Estimated by a model fitted to DFT

We ran ML-r2SCAN+rVV10 on the rutile IrO2(100)/cubic YPd3(100) interface and found that its work of separation is 3.38 J/m². When the tetragonal WSi2(001)/hexagonal LiPd(10-10) interface is calculated with ML-r2SCAN+rVV10, the work of separation is 3.66 J/m². We ran ML-r2SCAN+rVV10 on Fm-3m PaN(100) on P-31m SrSb2O6(10-11) (remark: this method failed a lab check: work of separation) and found that its work of separation is 3.17 J/m². When the bcc K(100)/monoclinic HfTe3(001) interface is calculated with ML-r2SCAN+rVV10, the work of separation is 1.03 J/m². We ran ML-r2SCAN+rVV10 on the cubic LaPt2(100)/tetragonal Cr5B3(101) interface and found that its work of separation is 3.64 J/m². We ran ML-r2SCAN+rVV10 on Pm-3m LuMg(100) on P4/nmm Ba2OTe(001) (remark: this method failed a lab check: work of separation) and found that its work of separation is 0.58 J/m². When the tetragonal Cu2S(102)/fluorite ThO2(111) interface is calculated with ML-r2SCAN+rVV10, the work of separation is 0.88 J/m². When the tetragonal TiAl3(101)/monoclinic Cu2SiS3(010) interface is calculated with ML-r2SCAN+rVV10 (remark: this method failed a lab check: work of separation), the work of separation is 1.98 J/m². When the cubic LaB6(111)/hexagonal WB2(0001) interface is calculated with ML-r2SCAN+rVV10, the work of separation is 3.94 J/m². When P42/mnm IrO2(110) on I41/amd YPO4(110) is calculated with ML-r2SCAN+rVV10 (remark: this method failed a lab check: work of separation), the work of separation is 1.2 J/m². When the trigonal ZrTe2(0001)/tetragonal PtS(101) interface is calculated with ML-r2SCAN+rVV10 (remark: this method failed a lab check: work of separation), the work of separation is 0.37 J/m². When the orthorhombic V3B4(001)/cubic ScAl3(111) interface is calculated with ML-r2SCAN+rVV10, the work of separation is 3.82 J/m². We ran ML-r2SCAN+rVV10 on P-3m1 CaMg2Sb2(0001) on Pnnm Bi2O2S(021) and found that its work of separation is 0.93 J/m². When the cubic YMg(100)/trigonal Sb2Te(0001) interface is calculated with ML-r2SCAN+rVV10, the work of separation is 2.85 J/m². We ran ML-r2SCAN+rVV10 on the orthorhombic Si2CN4(100)/PbFCl-type BaHBr(001) interface and found that its work of separation is 0.59 J/m². When the L12 Ni3Si(100)/WC-type MoP(10-10) interface is calculated with ML-r2SCAN+rVV10, the work of separation is 4.82 J/m². When the fcc Pb(100)/rock-salt InTe(100) interface is calculated with ML-r2SCAN+rVV10, the work of separation is 0.64 J/m². When Cmcm CaPtO3(010) on P63mc AlN(10-10) is calculated with ML-r2SCAN+rVV10, the work of separation is 1.66 J/m². When the hexagonal Cd(10-10)/hexagonal K3Sb(10-10) interface is calculated with ML-r2SCAN+rVV10 (remark: this method failed a lab check: work of separation), the work of separation is 0.53 J/m². We ran ML-r2SCAN+rVV10 on Pm-3m TaIr3(100) on P213 PdGa(100) and found that its work of separation is 3.7 J/m². When Im-3m Mo(100) on I41md TaAs(001) is calculated with ML-r2SCAN+rVV10, the work of separation is 4.89 J/m². We ran ML-r2SCAN+rVV10 on MgB2(10−11) with a Cr(110) overlayer (remark: this method has passed no lab check, and failed one on pairs that react) and found that its work of separation is 4.04 J/m². When the bcc Cr(100)/monoclinic MnPS3(001) interface is calculated with ML-r2SCAN+rVV10 (remark: this method failed a lab check: work of separation), the work of separation is 2.33 J/m². We ran ML-r2SCAN+rVV10 on I4/mmm La2O2Te(101) on P63/mmc CaIn2P2(0001) and found that its work of separation is 0.79 J/m². We ran ML-r2SCAN+rVV10 on I-4 Zr3Te(100) on I4/mcm AgAuF4(100) (remark: this method failed a lab check: work of separation) and found that its work of separation is 5.83 J/m². When P42/mnm IrO2(110) on C2/m Sc2Si2O7(010) is calculated with ML-r2SCAN+rVV10 (remark: this method failed a lab check: work of separation), the work of separation is 1.11 J/m². When the orthorhombic Sr2Sn(100)/triclinic HfZrO4(001) [baddeleyite (001)] interface is calculated with ML-r2SCAN+rVV10, the work of separation is 1.11 J/m². We ran ML-r2SCAN+rVV10 on the cubic HoTe(100)/antiperovskite Ti3InN(110) interface and found that its work of separation is 2.19 J/m². We ran ML-r2SCAN+rVV10 on the hexagonal Co(10-11)/hexagonal Cr2AlC(0001) interface and found that its work of separation is 5.28 J/m². When Pm-3m YMg(111) on Pa-3 RuTe2(111) is calculated with ML-r2SCAN+rVV10 (remark: this method failed a lab check: work of separation), the work of separation is 3.37 J/m². When CaSnO3(001) with an Au(111) overlayer is calculated with ML-r2SCAN+rVV10 (remark: this method failed a lab check: a work of adhesion's change between two substrates), the work of separation is 0.97 J/m². When the bcc V(100)/trigonal HfSe2(0001) interface is calculated with ML-r2SCAN+rVV10 (remark: this method failed a lab check: work of separation), the work of separation is 1.44 J/m².